Surrogate-model predictions

estimated HSE06 run on diamond-cubic germanium, (Zn_{Ge}–Sr_{Ge}) defect complex (remark: shallow levels aren't counted) finished: E(0/-1) - E_VBM = 0.26 eV
surrogate r2SCAN run on carborundum (space group P63mc), vacancy-assisted diffusion of substitutional Bi on C sites, 4H, +1 charge state finished: migration barrier = 6.47 eV
estimated HSE06 run on bixbyite In2O3 (space group Ia-3), Cu on In's site next to interstitial F finished: E_bind for Cu_{In}^0 + F_{i}^-1 → (Cu_{In}–F_{i})^-1 (positive = bound) = 0.46 eV
surrogate HSE06 run on α-quartz germanium(IV) oxide, (Cu_{i}–Se_{O}) defect complex finished: E_bind for Fermi level in the middle of the gap (positive = bound) = 0.43 eV
ML-estimated HSE06 run on ferroelectric orthorhombic hafnium(IV) oxide, (Se_{O}–P_{O}) defect complex finished: E_bind for Fermi level at the host's own trapped hole's level (positive = bound) = -3.86 eV
estimated HSE06 run on wurtzite ZnO (space group P63mc), C on O's site next to interstitial H finished: E_bind for Fermi level at the valence band maximum (positive = bound) = -1.18 eV
ML-r2SCAN run on zinc telluride (space group F-43m), interstitial Ru diffusion, zinc-blende, neutral finished: migration barrier = 0.81 eV
ML-HSE06 run on hexagonal lanthanum sesquioxide (space group P-3m1), (H_{i}–Cl_{O}) defect complex finished: E_bind for Cl_{O}^+3 + H_{i}^+1 → (Cl_{O}–H_{i})^+4 (positive = bound) = -0.19 eV
ML-HSE06 run on MgO (space group Fm-3m), Be on Mg's site next to interstitial Mg finished: E_bind for Be_{Mg}^0 + Mg_{i}^0 → (Be_{Mg}–Mg_{i})^0 (positive = bound) = 2.32 eV
ML-estimated HSE06 run on 2H-moly disulfide (space group P63/mmc), (Mo_{i}–V_{S}) defect complex (remark: shallow levels aren't counted) finished: E(+1/0) - E_VBM = 0.49 eV
ML-HSE06 run on zincblende gallium monophosphide (space group F-43m), (Li_{i}–Y_{Ga}) defect complex finished: E_bind for neutral defects (positive = bound) = 0.13 eV
estimated HSE06 run on zincblende GaAs (space group F-43m, No. 216), complex formed by substitutional Zn on the Ga site and substitutional Br on the As site (remark: shallow levels aren't counted) finished: E(+1/-1) - E_VBM = 1.33 eV
surrogate r2SCAN run on elemental silicon (space group Fd-3m), vacancy-assisted diffusion of substitutional Ag on Si sites, diamond-cubic, +1 charge state finished: migration barrier = 1.46 eV
ML-estimated r2SCAN run on Si2N2O (space group Cmc21), Cl migration by the vacancy mechanism, orthorhombic, on N's site, paired with a vacancy of N, charge +3 finished: migration barrier = 4.33 eV
ML-HSE06 run on cubic yttrium(III) oxide, manganese dopant on an yttrium site next to an antimony dopant on an yttrium site finished: E_bind for neutral defects (positive = bound) = 0.93 eV
surrogate HSE06 run on wurtzite gallium mononitride, (N_{i}–Ba_{Ga}) defect complex (remark: shallow levels aren't counted) finished: E(0/-1) - E_VBM = 2.51 eV